orthorhombic Sm(SO$_{3}$)Cl (Pnma); ML-HSE06; electronic polarisability: 10.4 Å³ per formula unit